Machine-learning estimates, not calculations

crystal & symmetry & system & method & pair binding energy ((Cd_Hf–Li_i)^+ formed from Cd_Hf^0 + Li_i^+, isolated defects minus complex) [eV] \\
\hline
monoclinic HfO2 & P21/c & Cd_Hf-Li_i associate & surrogate HSE06 & 0.46 \\